Approximate values: calculated results with some random noise added.

The approximate r2SCAN+rVV10 with HSE06 band edges functional places the E_c(film) - E_c(substrate) for a trigonal hafnium disulfide (0001)/palmierite-type Ba3P2O8(0001) heterostructure at -6.5 eV.
According to approximate DFT (r2SCAN), the partition energy E_part (in In0.5Ga0.5As − in InP) for aluminum substituted for gallium or indium at the interface between In0.5Ga0.5As and the InP(001) substrate (1.43×10¹⁴ per cm²) equals about 0.18 eV.
Within the approximate r2SCAN+rVV10 with HSE06 band edges approximation, the Schottky barrier height for electrons for body-centered tetragonal indium(101) on top of orthorhombic AgCu2PS4(010) (remark: this method failed a lab check: a barrier's change between two metals on one substrate) takes the value 1.0 eV.
Note that the approximate r2SCAN+rVV10 with HSE06 band edges E_v(film) - E_v(substrate) for an olivine-type beryllium aluminate (100)/orthorhombic phosphorus(010) heterostructure is -2.22 eV.
For B for Si in the film (site 5, with 5 Ti and 3 Si as neighbours) at a contact of amorphous Ti0.50Si0.50 on Si, sample 1, the ΔΦ_Bn expected from approximate HSE06 + SOC is about 0.04 eV.
